Machine-learning estimates, not calculations

- aluminum nitride (AlN), nearest-neighbor Nb_Al–Sn_Al pair: ML-DFT-HSE06 (remark: shallow levels aren't counted) (2+/+) thermodynamic transition level above the valence band edge 3.2 eV
- bulk 2H-tungsten diselenide, interstitial iron (Fe_i) diffusion, charge state +1: ML-predicted DFT-HSE06 migration barrier 0.86 eV
- 4H-silicon carbide, nearest-neighbor Be_Si–Co_C pair: estimated DFT-HSE06 complex binding energy (isolated defects minus complex) for p-type limit, EF = Ev 3.32 eV
- 2H-MoS2 (P63/mmc), Ca on Mo's site next to P on S's site: surrogate DFT-HSE06 (remark: shallow levels aren't counted) (+/0) thermodynamic transition level above the valence band edge 0.06 eV
- gallium(III) arsenide (GaAs), nearest-neighbor Ga_As–Re_Ga pair: ML-predicted DFT-HSE06 complex binding energy (isolated defects minus complex) for Ga_As^- + Re_Ga^0 → (Ga_As–Re_Ga)^- 1.27 eV
- theta-aluminium oxide, nearest-neighbor Se_O–Te_O pair: ML-DFT-HSE06 (remark: shallow levels aren't counted) (+/0) thermodynamic transition level above the valence band edge 2.12 eV
- fluorite-type calcium fluoride, migration of the Be_Ca–Vac_Ca pair, charge state -2: estimated DFT-r2SCAN migration barrier 1.31 eV
- bixbyite indium sesquioxide (Ia-3, cubic), nearest-neighbor Na_In–Sn_In pair: ML-DFT-HSE06 (remark: shallow levels aren't counted) (0/−) thermodynamic transition level above the valence band edge 0.73 eV
- CdTe (F-43m), C migration by the interstitial mechanism, zinc-blende, charge +4: ML-DFT-r2SCAN migration barrier 1.19 eV
- m-zirconium oxide, nearest-neighbor S_O–H_i pair: ML-estimated DFT-HSE06 (remark: shallow levels aren't counted) (7+/5+) thermodynamic transition level above the valence band edge 0.82 eV
- GeO2 (P42/mnm), Sr migration by the vacancy mechanism, rutile, on Ge's site, paired with a vacancy of Ge, charge -6: ML-estimated DFT-r2SCAN migration barrier 2.65 eV
- zinc(II) oxide (ZnO), interstitial cobalt (Co_i) diffusion, charge state 0: estimated DFT-HSE06 migration barrier 0.55 eV